# Output of a DFT surrogate

KAl5ZnAg (130) (Cmcm) by ML-r²SCAN → work function 3.6 eV
amorphous Ga27Ge20S53 by ML-r²SCAN+D3 (remark: a learned potential made the glass) → formation energy -0.5 eV/atom
Mg8Ga2P (C2/m) by ML-r²SCAN → formation energy -0.2 eV/atom
Zr10Er3Te3 (P-62m) by ML-r²SCAN+rVV10 → shear modulus 43 GPa
Ca2NiGa (R3m) by ML-GGA-PBEsol → bulk modulus 29 GPa
Y2ScTlCu2Se6 (11-1) (P2/m) by ML-r²SCAN → ionization energy 4.8 eV
rutile-structured SiO2(100)/Mg(0001) interface by ML-r²SCAN+rVV10 with HSE06 band edges → electron barrier 1.9 eV
CsFeMoO5 (Cmcm) by ML-r²SCAN (remark: without LO-TO splitting) → highest zone-center phonon frequency 956 cm-1
InP0.5625Sb0.4375/InP heterojunction, coherently strained to (001)-oriented In0.3125Al0.6875Sb by ML-HSE06 + spin-orbit coupling (remark: this method failed a lab check) → electron barrier from the first layer into the second 0.0 eV
Au(100)/PtS2 monolayer junction by ML-r²SCAN+rVV10 with HSE06 band edges (remark: this method failed a lab check) → electron barrier 0.9 eV
Cs3KBa4P6 (Cmcm) by ML-r²SCAN+rVV10 → estimated band gap 0.7 eV
CuAlTiSe3 (P21/m) by ML-r²SCAN → estimated band gap 0.0 eV